# Learned estimates of DFT results for known or invented materials

- Ge3S2Sc6Se4Zr3 [P3]: ML-r2SCAN+rVV10 permittivity at 633 nm (ε2) 12
- Ge3Nb5Zn [P6_3/mcm]: ML-r²SCAN colour CIELAB (L*) 77
- FePtRu6 [P4/mmm]: ML-r²SCAN elastic constant (C44) 194 GPa
- C30H10Eu4O26 [P-1]: ML-r2SCAN+rVV10 distance to the next conduction band of its spin 0.0 eV
- ZnCdGe2As4 [I-4]: ML-r2SCAN+rVV10 Young's modulus 92 GPa
- Ga6TiW [P4/mmm]: ML-r²SCAN states at Fermi level 0.29 per eV per atom
- As2CoLa [P4/nmm]: ML-r²SCAN volume 20 Å³/atom
- AlSSeY [R3m]: ML-r2SCAN+rVV10 hydrostatic bulk modulus 54 GPa